Estimates for ideal, clean interfaces

estimated r²SCAN+rVV10 predicts that monoclinic ZrSe3(001) with a cubic LaPt2(110) overlayer (remark: this method failed a lab check: work of separation) has an ideal work of separation (W_sep) of 1.6 J/m2.
estimated r²SCAN+rVV10 predicts that tetragonal TeO2(100) with a tetragonal Gd2BiO2(101) overlayer (remark: this method failed a lab check: work of separation) has an ideal work of separation (W_sep) of 1.25 J/m2.
estimated r²SCAN+rVV10 predicts that cubic TiN(100) with a hexagonal Ti2AlN(0001) overlayer has an ideal work of separation (W_sep) of 3.23 J/m2.
estimated r²SCAN+rVV10 predicts that GaSe(0001) (P-6m2) with a monoclinic PbTi3O7(001) overlayer has an ideal work of separation (W_sep) of 0.38 J/m2.
estimated r²SCAN+rVV10 gives hexagonal LiPd(10-10) with a hexagonal Ru(0001) overlayer an ideal work of separation (W_sep) of 3.68 J/m2.
estimated r²SCAN+rVV10 gives orthorhombic V2B3(010) with a tetragonal IrO2(110) overlayer an ideal work of separation (W_sep) of 4.51 J/m2.
estimated r²SCAN+rVV10 predicts that tetragonal PtS(112) with a cubic CrN(100) overlayer has an ideal work of separation (W_sep) of 1.34 J/m2.
estimated r²SCAN+rVV10 gives trigonal Mg3Nb6O11(0001) with a hexagonal AlTi4N3(0001) overlayer (remark: this method failed a lab check: work of separation) an ideal work of separation (W_sep) of 1.47 J/m2.